Rough figures, taken from calculations and perturbed at random

| formula | space group | case | theory | remark | result |
|---|---|---|---|---|---|
| wurtzite GaN | P63mc | S on N's site next to Si on Ga's site | approximate HSE | - | E_bind (Fermi energy at the valence band edge, energy released on pairing) -0.7 eV |
| monoclinic zirconium dioxide | - | Ga–Ta defect pair (GaZr–TaZr) | approximate HSE | - | E_bind (Ga_Zr^-1 + Ta_Zr^+1 → (Ga_Zr-Ta_Zr)^0, energy released on pairing) 0.4 eV |
| Cu2O | Pn-3m | Mg on Cu's site next to N on O's site | approximate HSE | Mg_Cu–N_O(+1) has rearranged away from the named sites; Mg_Cu–N_O(0) has rearranged away from the named sites | trap level Et − Ev (0/+1) -0.34 eV |
| 4H-silicon carbide | - | F–Ga defect pair (FC–GaSi) | approximate HSE | - | E_bind (neutral pair from neutral constituents, energy released on pairing) 4.06 eV |
| alpha-aluminum oxide | R-3c | Zr–Zr defect pair (ZrAl–ZrAl) | approximate HSE | - | E_bind (Zr_Al^0 + Zr_Al^0 → (Zr_Al-Zr_Al)^0, energy released on pairing) 1.8 eV |
| cubic boron nitride | - | S–vacancy defect pair (SN–VB) | approximate HSE | - | E_bind (S_N^+1 + V_B^0 → (S_N-V_B)^+1, energy released on pairing) 2.29 eV |
| CdTe | F-43m | vanadium migration by the interstitial mechanism, zinc-blende, charge +2, unpaired electrons: 3 | approximate r²SCAN | The search reached its limit of time before it had tried every likely hop, so a lower path is likelier than usual; By the program's test, r2SCAN's top is a crossing of two electronic states, and not a smooth saddle | migration barrier in all three dimensions 0.99 eV |
| HfZrO4 | Pc | Al on Hf's site next to Al on Zr's site, an ordered alloy | approximate HSE | the host may rearrange around Al_Hf–Al_Zr(0) | trap level Et − Ev (−2/0) 1.99 eV |
| wurtzite ZnO | P63mc | Si on Zn's site next to a vacancy of Zn | approximate HSE | - | E_bind (Si_Zn^+2 + V_Zn^-1 → (Si_Zn-V_Zn)^+1, energy released on pairing) 1.57 eV |
| elemental silver | - | interstitial B diffusion | approximate r²SCAN | - | migration barrier in all three dimensions 0.48 eV |
| diamond-cubic carbon | - | interstitial H diffusion, singly positive | approximate r²SCAN | - | migration barrier in all three dimensions 0.09 eV |
| germanium | - | vacancy–F defect pair (V_Ge–F_i) | approximate HSE | - | E_bind (V_Ge^0 + F_i^+1 → (V_Ge-F_i)^+1, energy released on pairing) 1.69 eV |